CaS4Zn3 (#113), Tm substitutional on Zn, in the growth environment that most promotes this defect; ML-r²SCAN+rVV10 with HSE06 band edges (remark: further charges may be stable); formation energy with Fermi level at valence band top (charge -1) 5.32 eV
LaO9V3 (#63), F substitutional on O, in the growth environment that most promotes this defect; ML-r²SCAN with HSE06 band edges (remark: further charges may be stable); formation energy with Fermi level at valence band top (charge -1) 5.43 eV
CdCu2GeSe4 (#121), Al substitutional on Ge, in the growth environment that most promotes this defect; ML-r²SCAN with HSE06 band edges (remark: further charges may be stable); formation energy with Fermi level at valence band top (charge -1) 0.82 eV
Ca2HfO13Si3Y2 (#2), Y self-interstitial, in the growth environment that most promotes this defect; ML-r²SCAN with HSE06 band edges (remark: further charges may be stable); formation energy with Fermi level at valence band top (charge -1) 12.59 eV
AgBi2InS5 (#36), Eu substitutional on In, in the growth environment that most promotes this defect; ML-r²SCAN with HSE06 band edges (remark: further charges may be stable); formation energy with Fermi level at valence band top (charge -1) 1.45 eV
YF3 (P63/m), Ti on Y's site, in the growth that favours it most; ML-r²SCAN with HSE06 band edges (remark: further charges may be stable); formation energy with Fermi level at valence band top (charge -1) 8.69 eV
Lu6Ge4O17 (P2/c), interstitial H, in the growth that favours it most; ML-r²SCAN with HSE06 band edges (remark: further charges may be stable); formation energy with Fermi level at valence band top (charge -1) 5.41 eV
WMoSe2S2 (P-6m2), Cr on W's site, in the growth that favours it most; ML-r²SCAN+rVV10 with HSE06 band edges (remark: further charges may be stable); formation energy with Fermi level at valence band top (charge -1) 1.87 eV
Hg2NS2Se (#36), N vacancy, in the growth environment that most promotes this defect; ML-r²SCAN with HSE06 band edges (remark: further charges may be stable); formation energy with Fermi level at valence band top (charge -1) 2.62 eV
Ge2SSe (#11), H interstitial, in the growth environment that most promotes this defect; ML-r²SCAN+rVV10 with HSE06 band edges (remark: further charges may be stable); formation energy with Fermi level at valence band top (charge -1) 2.45 eV
MgO3Sn2 (#62), H interstitial, in the growth environment that most promotes this defect; ML-r²SCAN with HSE06 band edges (remark: further charges may be stable); formation energy with Fermi level at valence band top (charge -1) 2.62 eV
Ba4Nb2O9 (#176), F substitutional on O, in the growth environment that most promotes this defect; ML-r²SCAN with HSE06 band edges (remark: further charges may be stable); formation energy with Fermi level at valence band top (charge -1) 5.44 eV
O3W (#2), Nb substitutional on W, in the growth environment that most promotes this defect; ML-r²SCAN with HSE06 band edges (remark: further charges may be stable); formation energy with Fermi level at valence band top (charge -1) 2.81 eV
MoS8W3 (#187), S vacancy, in the growth environment that most promotes this defect; ML-r²SCAN+rVV10 with HSE06 band edges (remark: further charges may be stable); formation energy with Fermi level at valence band top (charge -1) 2.70 eV
Ba4O5Sr (#87), Y substitutional on Sr, in the growth environment that most promotes this defect; ML-r²SCAN with HSE06 band edges (remark: further charges may be stable); formation energy with Fermi level at valence band top (charge -1) 4.81 eV
BeS4Zn3 (#121), Li substitutional on Be, in the growth environment that most promotes this defect; ML-r²SCAN+rVV10 with HSE06 band edges (remark: further charges may be stable); formation energy with Fermi level at valence band top (charge -1) 1.74 eV
CsLaMo2O8 (#60), antisite Cs on the La sublattice, in the growth environment that most promotes this defect; ML-r²SCAN with HSE06 band edges (remark: further charges may be stable); formation energy with Fermi level at valence band top (charge -1) 5.28 eV
InS4Sb (#82), antisite S on the In sublattice, in the growth environment that most promotes this defect; ML-r²SCAN with HSE06 band edges (remark: further charges may be stable); formation energy with Fermi level at valence band top (charge -1) 2.93 eV
AlN (#216), Al vacancy, in the growth environment that most promotes this defect; ML-r²SCAN with HSE06 band edges (remark: further charges may be stable); formation energy with Fermi level at valence band top (charge -1) 9.96 eV
MoOSe (#160), Se self-interstitial, in the growth environment that most promotes this defect; ML-r²SCAN+rVV10 with HSE06 band edges (remark: further charges may be stable); formation energy with Fermi level at valence band top (charge -1) 5.64 eV
Sr3Al3Si2SbO14 (P321), Al vacancy, in the growth that favours it most; ML-r²SCAN with HSE06 band edges (remark: further charges may be stable); formation energy with Fermi level at valence band top (charge -1) 8.16 eV
O7Sr3Ti2 (#139), H interstitial, in the growth environment that most promotes this defect; ML-r²SCAN with HSE06 band edges (remark: further charges may be stable); formation energy with Fermi level at valence band top (charge -1) 5.03 eV
AgCu2Te4V (#111), Te vacancy, in the growth environment that most promotes this defect; ML-r²SCAN with HSE06 band edges (remark: further charges may be stable); formation energy with Fermi level at valence band top (charge -1) 3.22 eV
MgSe4Zn3 (#215), antisite Se on the Zn sublattice, in the growth environment that most promotes this defect; ML-r²SCAN+rVV10 with HSE06 band edges (remark: further charges may be stable); formation energy with Fermi level at valence band top (charge -1) 3.79 eV